Rough figures, taken from calculations and perturbed at random.

For a film of MnSi on Si (100) (remark: this method failed its lab check), the E_F − E_v at the interface at the approximate r2SCAN with HSE06 band edges level of theory is 0.09 eV.
The approximate r2SCAN with HSE06 band edges value of the E_F − E_v at the interface for a film of Nb5Si3 on 3C-SiC (110) (remark: this method failed its lab check) is about 1.61 eV.
Approximate r2SCAN with HSE06 band edges E_F − E_v at the interface for Ru2Si on Si(001), with segregated Zn (remark: this method failed its lab check): 0.0 eV.
We consider a film of Ti3Au on diamond (111) (remark: this method failed its lab check), for which the approximate r2SCAN with HSE06 band edges E_F − E_v at the interface is 1.11 eV.
Approximate r2SCAN with HSE06 band edges | NiPt in contact with HfO2 (remark: a learned potential made the glass; doubtful) | E_F − E_v at the interface | 2.97 eV
For monoclinic MoO2 (010) on top of tetragonal MgF2 (101) (remark: this method failed a lab check: a barrier's change between two metals on one substrate), the E_F − E_v at the interface at the approximate r2SCAN+rVV10 with HSE06 band edges level of theory is 5.6 eV.
